# ML estimates for real and hypothetical materials

[ML-r²SCAN+rVV10 with HSE06 band edges] Pm-3m TmMg(100) on I41/a SrWO4(112) (remark: this method failed a lab check; 4f levels left out): n-type Schottky barrier = 0.68 eV
[ML-r²SCAN+rVV10 with HSE06 band edges] Fm-3m VH2(111) on F-43m ZnS(110) (remark: this method failed a lab check): n-type Schottky barrier = 1.33 eV
[ML-r²SCAN+rVV10 with HSE06 band edges] Cmce Ga(100)/F-43m BeSe(111)A interface (remark: this method failed a lab check): n-type Schottky barrier = 1.80 eV
[ML-r²SCAN+rVV10 with HSE06 band edges] I4/mcm Nb5Si3(110)/F-43m GaN(110) interface (remark: this method failed a lab check): n-type Schottky barrier = 0.80 eV
[ML-r²SCAN+rVV10 with HSE06 band edges] Fd-3m LuRh2(100)/I-42d ZnSnSb2(100) interface (remark: this method failed a lab check): n-type Schottky barrier = 0.37 eV
[ML-r²SCAN+rVV10 with HSE06 band edges] Fm-3m Au(111)/P4/nmm WO3(001) interface (remark: this method failed a lab check): n-type Schottky barrier = -0.37 eV
[ML-r²SCAN+rVV10 with HSE06 band edges] P2_13 CoSi(110)/R-3m Ba3V2O8(01-12) interface (remark: this method failed a lab check): n-type Schottky barrier = 1.17 eV
[ML-r²SCAN+rVV10 with HSE06 band edges] Fm-3m Al(111) on Fm-3m KF(100) (remark: this method failed a lab check): n-type Schottky barrier = 2.16 eV